AsO₄Ru (space group P1̄, no. 2) | ML-DFT-r2SCAN | K_0: 93 GPa
YBaNi4Sn2 (space group P-6m2) | ML-DFT-r2SCAN | K_0: 77 GPa
CaMg₂O₄ (space group I4₁/a, no. 88) | ML-r2SCAN+U | K_0: 117 GPa
CsSe₂U (space group R3̄m, no. 166) | ML-DFT-r2SCAN | K_0: 36.9 GPa